According to ML-r²SCAN, MoRh₄Ir (Cmmm, orthorhombic) has a bulk modulus B0 of 304 GPa.